NaSbO3/SrTi0.75Hf0.25O3 heterojunction on a (001) BaSnO3 substrate; an ML model of a dielectric-dependent hybrid with spin–orbit coupling (remark: this method failed a lab check); conduction band offset of SrHf0.25Ti0.75O3 with respect to NaSbO3 1.62 eV
KTaO3/BaTi0.25Ge0.75O3 on LaGaO3(001); an ML model of a dielectric-dependent hybrid with spin–orbit coupling (remark: this method failed a lab check); conduction band offset of BaTi0.25Ge0.75O3 with respect to KTaO3 -0.05 eV
β-Al1.25Ga0.75O3/β-Al0.5In0.5GaO3 on β-Ga2O3(001); an ML model of a dielectric-dependent hybrid with spin–orbit coupling (remark: this method failed a lab check); conduction band offset of β-Al0.5In0.5GaO3 with respect to β-Al1.25Ga0.75O3 -1.12 eV
NaNbO3/Pb0.5Ca0.5SnO3 heterojunction on a (001) SrHfO3 substrate; an ML model of a dielectric-dependent hybrid with spin–orbit coupling (remark: this method failed a lab check); conduction band offset of Ca0.5Pb0.5SnO3 with respect to NaNbO3 0.67 eV
Y0.5La0.5ScO3/LaSc0.25Al0.75O3 heterojunction on a (001) SrTiO3 substrate; an ML model of a dielectric-dependent hybrid with spin–orbit coupling (remark: this method failed a lab check); conduction band offset of LaAl0.75Sc0.25O3 with respect to La0.5Y0.5ScO3 -0.37 eV
Ba0.5Pb0.5Hf0.75Ti0.25O3/RbTaO3 heterojunction on a (001) AgSbO3 substrate; an ML model of a dielectric-dependent hybrid with spin–orbit coupling (remark: this method failed a lab check); conduction band offset of RbTaO3 with respect to Ba0.5Pb0.5Hf0.75Ti0.25O3 -0.70 eV
SrSnO3/LaSc0.75Al0.25O3 heterojunction on a (001) Sr0.5Pb0.5HfO3 substrate; an ML model of a dielectric-dependent hybrid with spin–orbit coupling (remark: this method failed a lab check); conduction band offset of LaAl0.25Sc0.75O3 with respect to SrSnO3 2.67 eV
CaSnO3/LiSbO3 heterojunction on a (001) LSAT substrate; an ML model of a dielectric-dependent hybrid with spin–orbit coupling (remark: this method failed a lab check); conduction band offset of LiSbO3 with respect to CaSnO3 -1.22 eV
β-AlGa0.75In0.25O3/β-In0.5Al1.5O3 heterojunction on a (−201) β-Al1.5In0.5O3 substrate; an ML model of a dielectric-dependent hybrid with spin–orbit coupling (remark: this method failed a lab check); conduction band offset of β-Al1.5In0.5O3 with respect to β-AlIn0.25Ga0.75O3 0.40 eV
NaSb0.75Nb0.25O3/SrSn0.75Zr0.25O3 heterojunction on a (001) GdScO3 substrate; an ML model of a dielectric-dependent hybrid with spin–orbit coupling (remark: this method failed a lab check); conduction band offset of SrZr0.25Sn0.75O3 with respect to NaNb0.25Sb0.75O3 1.74 eV
LaScO3/KTaO3 on Ba0.5Pb0.5TiO3(001); an ML model of a dielectric-dependent hybrid with spin–orbit coupling (remark: this method failed a lab check); conduction band offset of KTaO3 with respect to LaScO3 -2.61 eV
SrTi0.75Hf0.25O3/BaTiO3 heterojunction on a (001) La0.5Bi0.5ScO3 substrate; an ML model of a dielectric-dependent hybrid with spin–orbit coupling (remark: this method failed a lab check); conduction band offset of BaTiO3 with respect to SrHf0.25Ti0.75O3 -0.26 eV
SrZr0.25Hf0.75O3/PbSnO3 on BaTiO3(001); an ML model of a dielectric-dependent hybrid with spin–orbit coupling (remark: this method failed a lab check); conduction band offset of PbSnO3 with respect to SrZr0.25Hf0.75O3 -2.15 eV
β-Al1.5In0.25Ga0.25O3/β-Al0.5In0.25Ga1.25O3 heterojunction on a (010) β-Al0.25In0.5Ga1.25O3 substrate; an ML model of a dielectric-dependent hybrid with spin–orbit coupling (remark: this method failed a lab check); conduction band offset of β-Al0.5In0.25Ga1.25O3 with respect to β-Al1.5In0.25Ga0.25O3 -0.68 eV
LaLuO3/Pb0.5Sr0.5HfO3 heterojunction on a (001) PrScO3 substrate; an ML model of a dielectric-dependent hybrid with spin–orbit coupling (remark: this method failed a lab check); conduction band offset of Sr0.5Pb0.5HfO3 with respect to LaLuO3 -2.25 eV
β-Al1.5In0.5O3/β-Al0.5In0.25Ga1.25O3 on β-Al0.5Ga1.5O3(001); an ML model of a dielectric-dependent hybrid with spin–orbit coupling (remark: this method failed a lab check); conduction band offset of β-Al0.5In0.25Ga1.25O3 with respect to β-Al1.5In0.5O3 -0.59 eV